Surrogate-model predictions

Compound & Case & Functional & Remark & Result \\
\hline
hafnon, HfSiO4 & Mg on Si's site next to Zn on Hf's site & estimated HSE06 & shallow levels aren't counted & location of ε(-3/-4) above the valence band edge 2.91 eV \\
Hf0.5Zr0.5O2 in hafnia's polar orthorhombic form, with Hf and Zr in alternate (001) planes & Li_Hf substitutional defect immediately neighbouring the Ta_Zr substitutional defect & surrogate HSE06 & shallow levels aren't counted & ε(-2/-3) referenced to the valence band edge 5.24 eV \\
w-AlN & nearest-neighbour pair of an interstitial Cl atom and the N vacancy & estimated HSE06 & shallow levels aren't counted & transition level above valence band (+1/0) 2.9 eV \\
zinc-blende ZnTe & nearest-neighbor pair of a S atom occupying a Te site and C substituting for Zn & ML-estimated HSE06 & shallow levels aren't counted & thermodynamic 0/-2 level above the valence band 1.85 eV \\